# Predictions of a model fitted to DFT for real and hypothetical materials

When a two-layer IrNiTe$_{4}$ slab is calculated with ML-r²SCAN+rVV10 (remark: this method failed a lab check), the W$_{sep}$ is 0.75 J m-2.
When bilayer PdO is calculated with ML-r²SCAN+rVV10 (remark: this method failed a lab check), the W$_{sep}$ is 0.52 J m-2.
When bilayer AgCN2H3 is calculated with ML-r²SCAN+rVV10 (remark: this method failed a lab check), the W$_{sep}$ is 0.36 J m-2.
We ran ML-r²SCAN+rVV10 on bilayer TiTeSe (remark: this method failed a lab check) and found that its W$_{sep}$ is 0.33 J m-2.